1. ZrTi2CN2 (51-1) (C2/m): ML-BEEF-vdW, on RPBE's structures adsorption energy of H by BEEF-vdW 0.1 eV
2. BaMg2PtSi (101) (I4mm): an ML model of the study of adsorption in HSE06+D4 (starting from r2SCAN's structures) adsorption energy of H by HSE06+D4 -0.6 eV
3. IrTi5C4 (C2/m), (11-2) surface: ML-RPBE adsorption energy of O by RPBE -2.3 eV
4. Zr2InN (10-10) (P63/mmc): an ML model of the study of adsorption in HSE06 (starting from r2SCAN's structures) adsorption energy of CO by HSE06 -1.4 eV
5. CuZn4Se5 (1110) (P-4m2): ML-RPBE adsorption energy of H by RPBE 0.0 eV
6. TiNb6HgRu3Rh4Au3 (001) (Amm2): ML-RPBE adsorption energy of H by RPBE 0.1 eV
7. MnFe2Se4 (131) (C2/m): an ML model of the study of adsorption in HSE06 (starting from r2SCAN's structures) adsorption energy of S by HSE06 0.6 eV
8. ErPtSb (100) (F-43m): ML-RPBE adsorption energy of H by RPBE 0.0 eV
9. Ta7RbN8 (113) (Pmma): ML-RPBE adsorption energy of H by RPBE -0.8 eV
10. ScNbO4 (P2/c), (010) surface: an ML model of the study of adsorption in HSE06 (starting from r2SCAN's structures) adsorption energy of S by HSE06 1.3 eV
11. Cu2CdMnS4 (001) (I-42m): ML-r2SCAN meta-GGA adsorption energy of S by r2SCAN 0.5 eV
12. SiSe2 (I-42d), (110) surface: an ML model of the study of adsorption in HSE06 (starting from r2SCAN's structures) adsorption energy of CO by HSE06 -0.4 eV
13. LaCo2Ge3 (P4/mmm), (103) surface: an ML model of the study of adsorption in HSE06 (starting from r2SCAN's structures) adsorption energy of S by HSE06 -1.7 eV
14. Ti4TaC5 (010) (Immm): ML-RPBE adsorption energy of CO by RPBE -0.8 eV
15. Al6IrSb2 (10-10) (P-62m): ML-RPBE adsorption energy of H by RPBE -0.3 eV
16. La2CoSnO6 (101) (C2/m): ML-RPBE adsorption energy of O by RPBE 1.4 eV
17. Sr2PtAl2 (100) (Immm): an ML model of the study of adsorption in HSE06+D4 (starting from r2SCAN+rVV10's structures) adsorption energy of H by HSE06+D4 -0.7 eV
18. Y3Co4Cu7 (C2/m), (112) surface: an ML model of the study of adsorption in HSE06+D4 (starting from r2SCAN's structures) adsorption energy of CO by HSE06+D4 -2.1 eV
19. La12Co6Ni (301) (Im-3): an ML model of the study of adsorption in HSE06 (starting from r2SCAN's structures) adsorption energy of H by HSE06 -0.9 eV
20. Ti4Ru5Al (001) (P4/mmm): ML-RPBE adsorption energy of O by RPBE -1.3 eV
21. Ti4ZnN4 (001) (I4/m): ML-RPBE adsorption energy of H by RPBE -0.3 eV
22. MnIn3Sn4 (010) (Cmce): ML-RPBE adsorption energy of O by RPBE 0.5 eV
23. MgGa2Ge2 (P-3m1), (0001) surface: an ML model of the study of adsorption in HSE06+D4 (starting from r2SCAN's structures) adsorption energy of S by HSE06+D4 -0.9 eV
24. Mn9Zn4Ag3 (001) (I4/mcm): ML-r2SCAN meta-GGA adsorption energy of O by r2SCAN -0.6 eV